All values below are estimates from a machine-learned model of what the named method would give, not calculations or measurements. Some random noise has been added.

ML-predicted DFT-HSE06 binding energy (positive if they attract) (between neutral defects) for the Co_i–Zn_Si complex in zinc-blende Si0.5Ge0.5 (ordered alloy): 1.27 eV.
Q: What is the ML-predicted DFT-HSE06 binding energy (positive if they attract) (between neutral defects) for the Re_Ge-Ta_Si complex in zincblende Si0.5Ge0.5 (an ordered alloy)? A: 2.62 eV.
Our ML-predicted DFT-HSE06 estimate of the vacancy-dopant cluster binding energy (amount by which the neutral cluster lies below all its isolated neutral parts) for the vacancy-dopant cluster MgS3V in Si is about 9.6 eV.
The ML-predicted DFT-HSE06 value of the pairing energy (neutral pair from neutral constituents, energy cost of separating the pair) for the Re_Si–Na_Si center in diamond cubic silicon is 1.7 eV.
Result for a cluster of two Te and one Al substituted next to a vacancy in Si, ML-predicted DFT-HSE06 level, total association energy (energy released when the vacancy and all dopants come together, all species neutral): about 7.20 eV.
This section concerns interstitial C next to interstitial Ru in diamond cubic Si (Fd-3m), whose E$_{b}$ for neutral pair from neutral constituents (energy released on pairing) in ML-predicted DFT-HSE06 is 1.2 eV.
The ML-predicted DFT-HSE06 number for the binding energy Eb (neutral defects, positive = bound) of a pair made of a Sr substitutional on Si and a Cu substitutional on Si in zinc blende SiGe (F4̄3m, #216, chemically ordered alloy) is 1.0 eV.
Within the ML-predicted DFT-HSE06 approximation, the total complex binding energy (summed formation energies of the neutral constituents minus that of the neutral cluster) for a vacancy whose nearest neighbours include one Bi and three In in Si (silicon) takes the value 6.52 eV.
The entry for a complex of an interstitial chromium atom and a substitutional copper impurity at the silicon site in zinc-blende SiGe (ordered alloy structure) records the ML-predicted DFT-HSE06 pair binding energy (neutral defects, isolated defects minus complex) as 2.0 eV.
If you need the binding energy (positive if they attract) (between neutral defects) for the Cu$_{\mathrm{i}}$-F$_{\mathrm{i}}$ complex in diamond-cubic Ge (Fd$\bar{3}$m), ML-predicted DFT-HSE06 gives 1.1 eV.
If you need the overall binding energy for a single InAl3V defect in diamond cubic Si (Fd-3m) (remark: all defects neutral), ML-predicted DFT-HSE06 gives 5.02 eV.
Applied to the Sr-B pair (Sr_Si–B_Si) in zinc-blende GeSi (F-43m, cubic, an ordered alloy), ML-predicted DFT-HSE06 gives the binding energy (positive if they attract) (between neutral defects) as about 0.46 eV.
Applied to Ba on Si's site next to Hf on Ge's site in zinc-blende SiGe (F-43m, an ordered alloy), ML-predicted DFT-HSE06 gives the E_bind (energy cost of separating the pair) for neutral defects as 2.50 eV.
Turning to the vacancy-centred Bi4V cluster in diamond-cubic Ge after capturing one ruthenium atom in an interstitial position, the ML-predicted DFT-HSE06 trapping energy (energy released when the neutral cluster binds one more neutral interstitial) amounts to 0.89 eV.
Based on ML-predicted DFT-HSE06, the total complex binding energy (summed formation energies of the neutral constituents minus that of the neutral cluster) for a complex of one vacancy and two Sb and one P on adjoining lattice sites in Si is estimated at about 4.8 eV.
At the ML-predicted DFT-HSE06 level, the binding energy of the complex (neutral defects, > 0 is attractive) for P on Ge's site next to W on Si's site in zinc-blende SiGe (F-43m, an ordered alloy) is about 1.8 eV.
